Estimates, from a fitted model

# ML-estimated enthalpy of formation from the elements [eV/atom]
PbS₂: -0.36
GaBMo: -0.36
Pr3Sb4S4BrO6: -2.02
hexagonal AlSe (P6₃/mmc, No. 194): -0.99
Ba3Cl2O2: -3.02
ReHO₄: -1.43
Re₆RbS₈B₃: -0.58
RuCl₅Se: -0.58
SnCr: 0.00
TlNa₂O₄ClF₄: -1.45
I₅W: -0.15
ZnH₂F₂O: -1.85
Na₄K₂S₃: -1.30
Cr₀.₆Ge₀.₄O₂: -2.03
CSe2: 0.55
TlAg₂Te₂: -0.16
Mo0.24W0.76: -0.03
Zn₂SiS₄: -0.97
FeAsSe₃: -0.27
Bi₂F₁₁P: -2.55
V₃Al₂Ge₃O₁₂: -2.49
IF3: -1.33
Mn₂Se₇Tl₂: -0.43
Os₄Cr: -0.01